A fitted model's guesses (not first-principles results):

Within ML-r²SCAN, amorphous SiO2/HfO2 with an oxide layer of 75% Ca and 25% Mo (remark: a learned potential made the glass; this method failed a lab check; the HfO2 is largely crystalline) is found to have a ΔVt of -0.67 V.

A Ge substitutional on As in SrAs₂ in P2₁/c was studied in ML-HSE (remark: further charges may be stable), where its (0/-) defect level above the top of the valence band equals 0.4 eV.

Within ML-r2SCAN+rVV10, amorphous Sn33Ge31Al26Zr10 oxide (remark: a learned potential made the glass) is found to have an energy of formation ΔEf of -2.2 eV/atom.

Within ML-r2SCAN+rVV10, a-S₀.₄₆Te₀.₂K₀.₁₉Al₀.₁₅ (remark: a learned potential made the glass) is found to have a mass per unit volume of 3.3 g/cm3.

Ba₂La₂Sb₃(101) surface in I-4 was studied in ML-r2SCAN+rVV10, where its WF equals 2.7 eV.

Within ML-r²SCAN, a-Sn₀.₄₈Te₀.₂₆Se₀.₁₉Sb₀.₀₇ (remark: a learned potential made the glass) is found to have a zero-frequency dielectric constant of 38.

Rb₇NbAs₄ in Pmn2₁ was studied in ML-r2SCAN+rVV10, where its elastic shear modulus equals 8 GPa.

Ca₀.₆₈Mg₀.₂₇La₀.₀₅ amorphous alloy was studied in ML-r²SCAN (remark: a learned potential made the glass), where its energy of formation ΔEf equals 0.0 eV/atom.

BaSr₄CaAg₄Sn₄ in Immm was studied in ML-r²SCAN, where its ωp equals 1.6 eV.

K₃AcBi₂S₆ in C2/m was studied in ML-r2SCAN+rVV10, where its hole mass equals 1.8 m_0.

MgFe₂F₁₂ in P-1 was studied in ML-r2SCAN+U+rVV10 (remark: without LO-TO splitting), where its highest-frequency Γ mode without LO–TO splitting equals 735 cm-1.

Within ML-r²SCAN, CoPo₄Mg₈ in C2/m is found to have a K0 of 32 GPa.

Within ML-r2SCAN with HSE06 band edges, Ge (001) contacted by Nb₃Ir (remark: this method failed a lab check) is found to have an electron barrier height of 0.5 eV.

Mo₀.₆₄Fe₀.₂₉P₀.₀₇ amorphous alloy was studied in ML-r²SCAN (remark: a learned potential made the glass), where its mass per unit volume equals 9.2 g/cm3.

Si0.21875Ge0.78125/Si0.28125Ge0.71875 on Si(001) was studied in ML-HSE06 with spin–orbit coupling (remark: this method failed a lab check), where its conduction band offset of the second layer with respect to the first layer equals 0.0 eV.

The (111) surface of YSiF7 in P21/c (from the bulk band edges) was studied in ML-HSE, where its ionization potential equals 11.5 eV.

Within ML-r2SCAN+U, Zn₂Fe₆CoP₃O₂₀ in C222 is found to have an elastic shear modulus of 57 GPa.

CdAgF₆ in R-3 was studied in ML-r2SCAN+U, where its hole mass equals 3.2 m_0.

Within ML-r2SCAN+rVV10, WSSe monolayer (Se side down) in contact with NiTe₂ is found to have an energy per unit area to separate the interface into unrelaxed slabs of 0.3 J/m^2.

the interface of Sr₀.₅Ca₀.₅Zr₀.₇₅Hf₀.₂₅O₃ with K₀.₅Na₀.₅SbO₃ grown on Ba₀.₅Pb₀.₅TiO₃(001) was studied in an ML model of a dielectric-dependent hybrid with spin–orbit coupling (remark: this method failed a lab check), where its valence band offset of the first layer with respect to the second layer equals 0.2 eV.

I41/amd ZrSiO4(100) on R-3c Al2O3(11-23) was studied in ML-r2SCAN+rVV10 with HSE06 band edges, where its valence band offset of the film with respect to the substrate equals -0.6 eV.

V₃AsO₁₀ in Pc was studied in ML-r2SCAN+rVV10, where its formation energy equals -2.1 eV/atom.

IrH₂Cl₆ in C2/c was studied in ML-r2SCAN+rVV10, where its CBM effective mass equals 14 m_0.

a-Hf₀.₇₆Zr₀.₁₆Ta₀.₀₈O₂.₀₄ was studied in ML-r2SCAN+rVV10 (remark: a learned potential made the glass), where its E equals 146 GPa.